Calculated results with some random noise added

approximate HSE06 hybrid DFT gives Ag_i diffusion in ordered ferroelectric HfO4Zr (Pc, #7) (doubly positive, unpaired electrons: 1) an energy barrier for migration along [1 0 0] of 1.31 eV.
approximate r2SCAN meta-GGA gives Be_i diffusion in zinc blende BN (F-43m, #216) (doubly positive) a 3D migration barrier of 1.75 eV.
approximate r2SCAN meta-GGA predicts that N_i diffusion in θ-Al2O3 (C2/m, #12) (triply negative) has an energy barrier for migration along [0 1 0] of 1.41 eV.
approximate HSE06 hybrid DFT gives V_C-mediated S_C diffusion in diamond-cubic C (Fd-3m, #227) (net charge 0) (remark: The program warned of excitonic_instability at the lowest form or on the highest hop, so an electronic state may not be the lowest) a 3D migration barrier of 8.06 eV.
approximate r2SCAN meta-GGA predicts that B migration by the interstitial mechanism in Ni (Fm-3m) (fcc) has a 3D migration barrier of 1.66 eV.
approximate r2SCAN meta-GGA predicts that N_i diffusion in bulk 2H-MoS2 (P6_3/mmc, #194) (net charge 0, unpaired electrons: 1) has a ΔEm for migration in the (0 0 1) plane of 2.54 eV.
approximate r2SCAN meta-GGA predicts that V_Pt-mediated Cr_Pt diffusion in Pt (remark: In r2SCAN the guest polarises the host, so that the supercell has 14 Bohr magnetons at the lowest form, and 8 at the saddle) has a 3D migration barrier of 1.45 eV.
approximate r2SCAN meta-GGA gives Zn_i diffusion in Si (net charge 0) a 3D migration barrier of 0.91 eV.
approximate HSE06 hybrid DFT gives Ru_i diffusion in bixbyite O3Sc2 (Ia-3, #206) (singly positive, unpaired electrons: 1) a 3D migration barrier of 1.74 eV.
approximate r2SCAN meta-GGA gives B_i diffusion in AlN (singly negative, unpaired electrons: 2) (remark: If the spin changes on the way, to 0 unpaired electrons, the barrier in r2SCAN could be as low as 0.70 eV; In HSE06 the form with 0 unpaired electrons is 0.08 eV lower, and its own barrier is 0.64 eV) a ΔEm for migration in the (0 0 1) plane of 1.46 eV.
approximate HSE06 hybrid DFT predicts that V_La-mediated Zn_La diffusion in hexagonal La2O3 (P-3m1, #164) (net charge -4) (remark: The guest and the vacancy have formal charges of one sign, so they may repel, and be kept together only by the definition) has a ΔEm for migration in the (0 0 1) plane of 1.48 eV.
approximate r2SCAN meta-GGA gives N_i diffusion in Nb a 3D migration barrier of 1.38 eV.
approximate r2SCAN meta-GGA predicts that B_i diffusion in zircon-type O4SiZr (I4_1/amd, #141) (triply positive) has an energy barrier for migration along [0 0 1] of 0.77 eV.
approximate r2SCAN meta-GGA gives C_i diffusion in bulk 2H-S2W (P6_3/mmc, #194) (net charge 0) a ΔEm for migration in the (0 0 1) plane of 2.9 eV.
approximate r2SCAN meta-GGA predicts that Mo_i diffusion in polar orthorhombic HfO2 (Pca2_1, #29) (doubly positive) (remark: If the spin changes on the way, to 2 unpaired electrons, the barrier in r2SCAN could be as low as 2.79 eV; If the spin changes on the way, to 2 unpaired electrons, the barrier in HSE06 could be as low as 2.98 eV) has an energy barrier for migration along [1 0 0] of 2.73 eV.
approximate r2SCAN meta-GGA predicts that Al_i diffusion in GaP (singly positive) has a 3D migration barrier of 1.4 eV.
approximate r2SCAN meta-GGA predicts that V_Ag-mediated Cr_Ag diffusion in Ag has a 3D migration barrier of 0.73 eV.
approximate r2SCAN meta-GGA predicts that V_Al-mediated Cr_Al diffusion in Al (remark: The lowest form has the vacancy as far from the guest as the definition allows, so they may repel, and be kept together only by the definition) has a 3D migration barrier of 0.87 eV.
approximate r2SCAN meta-GGA gives Ga_i diffusion in bulk 2H-Se2W (P6_3/mmc, #194) (singly positive) (remark: r2SCAN's barrier changed by -0.13 eV from the smaller supercell to the larger, so it may not be converged in the cell's size) a ΔEm for migration in the (0 0 1) plane of 1.48 eV.
approximate r2SCAN meta-GGA predicts that N migration by the interstitial mechanism in Ga2O3 (C2/m) (β-phase, charge +3) has an energy barrier for migration along [0 1 0] of 1.02 eV.
approximate r2SCAN meta-GGA predicts that H migration by the interstitial mechanism in Si3N4 (P63/m) (β-phase, charge -1) has an energy barrier for migration along [0 0 1] of 0.01 eV.
approximate r2SCAN meta-GGA gives V_Mg-mediated Al_Mg diffusion in MgO (singly negative) a 3D migration barrier of 1.97 eV.
approximate r2SCAN meta-GGA predicts that Mg migration by the interstitial mechanism in YOF (R-3m) (rhombohedral, charge +2) (remark: The lowest form's or the saddle's largest moves, in the smaller cell and then in HSE06, add up to over 0.8 Å, so HSE06's value is less sure) has a 3D migration barrier of 3.26 eV.
approximate r2SCAN meta-GGA gives V_Si-mediated P_Si diffusion in orthorhombic NiSi (Pnma, #62) a migration barrier at least along [0 1 0] of 1.15 eV.